Estimates for ideal, clean interfaces

formula & functional & remark & work of separation [J/m²] \\
\hline
half-Heusler NdPdBi(100) with a trigonal CaIr₂P₂(101̄0) overlayer & surrogate r2SCAN+rVV10 & - & 2.22 \\
rock-salt ErAs(100) with a rock-salt LaBi(100) overlayer & surrogate r2SCAN+rVV10 & - & 0.86 \\
cubic Mo₃Si(100) with a tetragonal MoO₂(001) overlayer & surrogate r2SCAN+rVV10 & - & 3.38 \\
P63/mmc Hf(0001) on P63/mmc WSe2(0001) & surrogate r2SCAN+rVV10 & this method failed a lab check: work of separation & 1.86 \\